Estimates for ideal, clean interfaces

1. P-3m1 La2O2S(0001) on Cmcm InI(010): surrogate r2SCAN+rVV10 work of separation 0.37 J/m²
2. cubic Pd3Sn(110) grown on hexagonal MoSe2(0001): surrogate r2SCAN+rVV10 (remark: this method failed a lab check: work of separation) work of separation 1.33 J/m²
3. Ni2Si(100) (Co2Si type) covered by Be(0001): surrogate r2SCAN+rVV10 (remark: this method has passed no lab check, and failed one on pairs that react) work of separation 3.19 J/m²
4. hexagonal SrPd5(11-21) grown on fcc Rh(111): surrogate r2SCAN+rVV10 work of separation 3.37 J/m²
5. Fm-3m Ni(111) on C2/m SrBi2O4(100): surrogate r2SCAN+rVV10 (remark: this method failed a lab check: work of separation) work of separation 0.86 J/m²
6. ThO2(111) (fluorite type) covered by Sr(111): surrogate r2SCAN+rVV10 (remark: this method failed a lab check: a work of adhesion's change between two substrates) work of separation 0.6 J/m²
7. fcc Pt(111) grown on FeB-type ZrGe(110): surrogate r2SCAN+rVV10 work of separation 3.71 J/m²
8. tetragonal Ta5Si3(110) grown on AlB2-type ThNi2(10-11): surrogate r2SCAN+rVV10 work of separation 3.79 J/m²
9. monoclinic Pt3Si(11-1) grown on hexagonal Na3P(10-10): surrogate r2SCAN+rVV10 (remark: this method failed a lab check: work of separation) work of separation 1.61 J/m²
10. Pm-3m TmTl(110) on Im-3m Fe(100): surrogate r2SCAN+rVV10 work of separation 2.85 J/m²
11. Fm-3m YSe(100) on P-6m2 MoP(10-11): surrogate r2SCAN+rVV10 work of separation 2.4 J/m²
12. face-centered cubic Ag(110) grown on tetragonal Ti2N(110): surrogate r2SCAN+rVV10 work of separation 2.83 J/m²
13. tetragonal CuMnAs(100) grown on face-centered cubic Ag(110): surrogate r2SCAN+rVV10 work of separation 1.89 J/m²
14. P4/mmm Ba2Nb5O9(001) on C2/m BiSe2(100): surrogate r2SCAN+rVV10 (remark: this method failed a lab check: work of separation) work of separation 1.32 J/m²
15. cubic Li2Te(111) grown on cubic C(111): surrogate r2SCAN+rVV10 work of separation 0.96 J/m²
16. hexagonal Ti(0001) grown on orthorhombic Si2N2O(010): surrogate r2SCAN+rVV10 (remark: this method failed a lab check: work of separation) work of separation 3.53 J/m²
17. P42/n Nb3Si(100) on Pm-3m FeNi3(100): surrogate r2SCAN+rVV10 work of separation 4.6 J/m²
18. I4/mcm Ta5Si3(211) on P-1 HfZrO4(001) [baddeleyite (001)]: surrogate r2SCAN+rVV10 (remark: this method failed a lab check: work of separation) work of separation 1.9 J/m²
19. α-W(110) grown on cubic CuBr(110): surrogate r2SCAN+rVV10 (remark: this method failed a lab check: work of separation) work of separation 1.85 J/m²
20. marcasite-type NiSb2(110) grown on hexagonal Ti2AlC(0001): surrogate r2SCAN+rVV10 work of separation 3.73 J/m²
21. Pm-3m YB6(111) on P-3m1 MgBr2(0001): surrogate r2SCAN+rVV10 (remark: this method failed a lab check: work of separation) work of separation 0.28 J/m²
22. orthorhombic antiperovskite Sr3SiO(010) grown on SiO2(110) (I-42d): surrogate r2SCAN+rVV10 work of separation 2.8 J/m²
23. delafossite PtCoO2(0001) grown on bcc V(110): surrogate r2SCAN+rVV10 work of separation 7.94 J/m²
24. Sn(100) on NiSi2(110) (fluorite structure): surrogate r2SCAN+rVV10 (remark: this method has passed no lab check, and failed one on pairs that react) work of separation 1.29 J/m²